{"formula": "Hf5Si3 on O-terminated diamond(001)", "xc": "ML-r2SCAN with HSE06 band edges", "remark": "this method failed a lab check", "electron barrier [eV]": 2.9}
{"formula": "WN deposited on 3C-SiC(001)", "xc": "ML-r2SCAN with HSE06 band edges", "remark": "this method failed a lab check", "electron barrier [eV]": 0.2}
{"formula": "PdCu deposited on 4H-SiC(0001)", "xc": "ML-r2SCAN with HSE06 band edges", "remark": "this method failed a lab check", "electron barrier [eV]": 1.6}
{"formula": "Ti5Ge3 deposited on BAs(001)", "xc": "ML-r2SCAN with HSE06 band edges", "remark": "this method failed a lab check", "electron barrier [eV]": 1.1}
{"formula": "ZrIr2 deposited on GaAs(001)", "xc": "ML-r2SCAN with HSE06 band edges", "remark": "this method failed a lab check", "electron barrier [eV]": 0.5}
{"formula": "Pt2Si deposited on ZnO(000-1)", "xc": "ML-r2SCAN with HSE06 band edges", "remark": "this method failed a lab check", "electron barrier [eV]": 0.6}
{"formula": "Zr5Ge3 deposited on ZnO(0001)", "xc": "ML-r2SCAN with HSE06 band edges", "remark": "this method failed a lab check", "electron barrier [eV]": -0.8}
{"formula": "YAg deposited on Ge(111)", "xc": "ML-r2SCAN with HSE06 band edges", "remark": "this method failed a lab check", "electron barrier [eV]": 0.3}
{"formula": "ScPd2Ga deposited on 3C-SiC(110)", "xc": "ML-r2SCAN with HSE06 band edges", "remark": "this method failed a lab check", "electron barrier [eV]": 0.7}
{"formula": "HfAl3 on Ge(001)", "xc": "ML-r2SCAN with HSE06 band edges", "remark": "this method failed a lab check", "electron barrier [eV]": 0.4}
{"formula": "CrGe deposited on H-terminated diamond(001)", "xc": "ML-r2SCAN with HSE06 band edges", "remark": "this method failed a lab check", "electron barrier [eV]": 4.9}
{"formula": "Y3Si5 on c-BN(001)", "xc": "ML-r2SCAN with HSE06 band edges", "remark": "this method failed a lab check", "electron barrier [eV]": 3.3}